* InGaSb₂ (100) [zincblende (110)] with an Au (111) overlayer: ML-r2SCAN+rVV10 (remark: this method failed a lab check) work of interfacial separation 1.3 J/m^2
* Ge (100) with a Cs₂SnCl₆ (110) overlayer: ML-r2SCAN+rVV10 (remark: this method failed a lab check) work of interfacial separation 0.5 J/m^2
* P-4m2 HgCdTe2(001) [zincblende (100)] on F-43m SiC(110): ML-r2SCAN+rVV10 (remark: this method failed a lab check) work of interfacial separation 1.0 J/m^2
* Fm-3m Ag(111) on Fm-3m SrTe(100), fit 2: ML-r2SCAN+rVV10 (remark: this method failed a lab check) work of interfacial separation 0.8 J/m^2